NaC6O3NH2Cl2 (P-1), sodium diffusing interstitially, ion charge: 1, path: the easiest by ML-r²SCAN+rVV10 on a learned potential's paths → barrier height for migration 0.4 eV
Ti2C (R-3m), titanium diffusion via vacancies, path: the easiest by ML-r²SCAN+rVV10 on a learned potential's paths → barrier height for migration 2.4 eV
SrSnO3 (Pnma), O migration by the vacancy mechanism, charge: -2, path: the easiest by ML-r²SCAN on a learned potential's paths → barrier height for migration 0.8 eV
Ca16MnV15O48 (P-1), vanadium diffusion via vacancies, ion charge: 2, path: the easiest by ML-r²SCAN+U on a learned potential's paths → barrier height for migration 2.8 eV
Cd4Te3S (P-43m), Cd migration by the interstitial mechanism, charge: 2, path: the easiest by ML-HSE06 on a learned potential's paths → barrier height for migration 0.5 eV
Sr4SnO6 (R-3c), strontium diffusion via vacancies, ion charge: 2, path: the easiest by ML-HSE06 on a learned potential's paths → barrier height for migration 1.3 eV
Ti5Ga2C3 (R-3m), titanium diffusion via vacancies, path: the easiest by ML-r²SCAN on a learned potential's paths → barrier height for migration 3.4 eV
Ba2BeWN4 (Fddd), Be migration by the interstitial mechanism, charge: 2, path: the easiest by ML-r²SCAN on a learned potential's paths → barrier height for migration 1.0 eV
CdZn3Se4 (P-43m), zinc diffusing interstitially, ion charge: 2, path: the easiest by ML-HSE06 on a learned potential's paths → barrier height for migration 0.8 eV
Ga8SbAs7 (F-43m), gallium diffusion via vacancies, ion charge: 3, path: the easiest by ML-HSE06 on a learned potential's paths → barrier height for migration 2.0 eV
Ca3V2O8 (Cmce), calcium diffusion via vacancies, ion charge: 2, path: the easiest by ML-HSE06 on a learned potential's paths → barrier height for migration 1.1 eV
TiMo7N7 (Pm-3m), nitrogen diffusion via vacancies, path: the easiest by ML-r²SCAN on a learned potential's paths → barrier height for migration 2.0 eV
InNbO4 (C2/m), indium diffusion via vacancies, ion charge: 3, path: the easiest by ML-HSE06 on a learned potential's paths → barrier height for migration 1.6 eV
LaY3Ru (P-1), lanthanum diffusion via vacancies, path: the easiest by ML-r²SCAN on a learned potential's paths → barrier height for migration 0.9 eV
Ba8Nb8S21O7 (C2/c), barium diffusion via vacancies, ion charge: 2, path: the easiest by ML-r²SCAN on a learned potential's paths → barrier height for migration 1.2 eV
CuAu7O16 (Pnma), oxygen diffusion via vacancies, ion charge: -2, path: the easiest by ML-r²SCAN+U on a learned potential's paths → barrier height for migration 1.2 eV
IrSbTe (P213), tellurium diffusing interstitially, path: the easiest by ML-r²SCAN on a learned potential's paths → barrier height for migration 1.1 eV
ZnGa2S4 (I-4), S migration by the interstitial mechanism, path: the easiest by ML-r²SCAN+rVV10 on a learned potential's paths → barrier height for migration 0.6 eV
BiScS3 (R3c), sulfur diffusion via vacancies, ion charge: -2, path: the easiest by ML-r²SCAN on a learned potential's paths → barrier height for migration 0.6 eV
Rb2PdPt (P21/m), rubidium diffusing interstitially, path: the easiest by ML-r²SCAN on a learned potential's paths → barrier height for migration 0.2 eV
HoInO3 (Pnma), oxygen diffusion via vacancies, ion charge: -2, path: the easiest by ML-r²SCAN on a learned potential's paths → barrier height for migration 0.4 eV
Hf10C9 (C2/c), hafnium diffusion via vacancies, path: the easiest by ML-r²SCAN on a learned potential's paths → barrier height for migration 4.0 eV
BaAlNbO5 (C2/c), aluminum diffusion via vacancies, ion charge: 2, path: the easiest by ML-HSE06 on a learned potential's paths → barrier height for migration 1.9 eV
La4PtO8 (Cmmm), lanthanum diffusion via vacancies, ion charge: 1, path: the easiest by ML-r²SCAN on a learned potential's paths → barrier height for migration 1.8 eV